ML-r2SCAN gives MgMoSn2O6 [C2/c, monoclinic] a CBM effective mass of 3.0 mₑ. ML-r2SCAN with hybrid band edges predicts that amorphous Sr0.7Al0.3O0.99P0.11 on Ge (remark: a learned potential made the glass; this method failed a lab check) has a ΔE_c (insulator relative to the semiconductor) of 2.07 eV. ML-r2SCAN gives Au3MgY2 [Fm-3m] a ρ(300 K) of 33.8 micro-ohm cm. ML-r2SCAN+rVV10 predicts that P63/mcm Zr5Si3(0001) on P-3m1 SnSe2(0001) (remark: this method failed a lab check) has an ideal work of separation of 3.46 J m-2. ML-r2SCAN with HSE06 band edges gives Co vacancy in Ac5Bi4CoO15 [Cm] (in the growth that favours it most) (remark: further charges may be stable) a formation energy with the Fermi level at midgap of 1.18 eV. ML-r2SCAN gives the a-Al2O3–Lu3Pt interface (remark: a learned potential made the glass) a work of adhesion W_ad for rigid separation of 3.65 J m-2. ML-r2SCAN+rVV10 with HSE06 band edges gives Mo2N(001) [I41/amd] on a Ba3TiS5(001) [I4/mcm] substrate (remark: this method failed a lab check) a Schottky barrier height for electrons of 0.51 eV. ML-r2SCAN gives the interchange of one Cu atom and one Zn atom in YCu2Zn [Fm-3m, cubic] (charge: 0) a site-exchange energy for two neighboring atoms of 0.24 eV. ML-r2SCAN+rVV10 gives MgZnIn4P8 [I-42d, tetragonal] (evaluated at temperature T = 300 K) a monoisotopic lattice thermal conductivity of 10.2 W/(m·K). ML-r2SCAN gives Cs4SiSnTe8 [Pnma, orthorhombic] a directionally averaged lattice thermal conductivity κ_l at 300 K for a monoisotopic composition (Peierls–Boltzmann equation, r2SCAN) of 0.255 W/(m·K). ML-r2SCAN+U predicts that CsNaV2Te4O12 [C2/m] has a B_0 of 36.2 GPa. ML-r2SCAN predicts that the a-HfSiO4–Zr3Nb interface, with 2 interfacial O atoms per nm² (remark: a learned potential made the glass; this method failed a lab check) has an effective work function of 3.96 eV.